Read every value below as a machine-learned estimate of what the stated method would give, not as a calculation or measurement. Some random noise has been added.

Modelling Cr3Si on Si(001) with one O atom in an interstitial position at the interface (remark: an idealized interface) with ML-predicted r2SCAN, one finds that the interface segregation energy (lowest-energy interface site minus semiconductor bulk site) is -0.4 eV.
Note on As at a site normally held by Ge at the Gd3Si5/Ge(111) interface (remark: an idealized interface): solute segregation energy (energy with the dopant at its preferred interface site less that with it in the semiconductor) with ML-predicted r2SCAN is -0.93 eV.
[ML-predicted r2SCAN] The segregation energy (final minus initial energy as the dopant leaves the semiconductor interior for the best interface site) for the Y3Si5/SiGe(110) heterointerface hosting the Al_i defect (remark: an idealized interface) is -2.25 eV.
Modelling a single B interstitial at the YZn/Si(110) interface (remark: an idealized interface) with ML-predicted r2SCAN, one finds that the best-site segregation energy (interface minus semiconductor interior) is -3.2 eV.
Note that the ML-predicted r2SCAN segregation energy (negative when the best interface site is more stable than a site inside the semiconductor) for the Be-on-Si substitution at the junction of Rh2Si and Si(110) (remark: an idealized interface) is -2.13 eV.
Within the ML-predicted r2SCAN approximation, the solute segregation energy (energy with the dopant at its preferred interface site less that with it in the semiconductor) for the Ru_i defect at the junction of NbGe2 (CrSi2 type) and Si(111) (remark: an idealized interface) takes the value -2.4 eV.
At the ML-predicted r2SCAN level, the interface segregation energy (referenced to the dopant inside the semiconductor, negative if the best interface site attracts it) for an interface between VGe2 and Si(001) containing a substitutional Sn atom (remark: an idealized interface) is -0.5 eV.
For the best-site segregation energy (interface minus semiconductor interior) for Ta at an interstitial site at the interface between V3Ge (relaxed from COD 1538974) and Si(111) (remark: an idealized interface), the ML-predicted r2SCAN value is about -2.14 eV.
Based on ML-predicted r2SCAN, the segregation energy (negative when the best interface site is more stable than a site inside the semiconductor) for Te on the Ge sublattice at the interface of amorphous Ti0.8Zr0.2O2 on Ge(001) (remark: an idealized interface; a learned potential made the glass) is estimated at about -1.6 eV.
ML-predicted r2SCAN predicts the best-site segregation energy (interface minus semiconductor interior) for F at an interstitial site in the interfacial region of Cr (bcc)/SiGe(110) (remark: an idealized interface) to be about -1.24 eV.
Going by ML-predicted r2SCAN, the minimum segregation energy (interface minus semiconductor interior, at the most favourable site) for Li at an interstitial site in the interfacial region of amorphous SiO2/Si(001) (remark: an idealized interface; a learned potential made the glass) should be -1.7 eV.
Applied to amorphous La2O3 on Si(001) with a single N interstitial at the interface (remark: an idealized interface; a learned potential made the glass), ML-predicted r2SCAN gives the interfacial segregation energy (energy at the preferred interface site, taking the semiconductor interior as zero) as -1.28 eV.
Applied to an extra Mn atom between lattice sites at the Si(110) face beneath a layer of HfGe (remark: an idealized interface), ML-predicted r2SCAN gives the interface segregation energy as -3.3 eV.
The interface segregation energy (lowest-energy interface site minus semiconductor bulk site) that ML-predicted r2SCAN assigns to a substitutional Sb atom located at the Si(111)/BaGe boundary (remark: an idealized interface) is -1.3 eV.
Estimated segregation energy (dopant energy at the best interface site minus that inside the semiconductor) for the Y5Sn3/Si(001) interface with Be occupying one Si site (remark: an idealized interface) (ML-predicted r2SCAN): -1.3 eV.
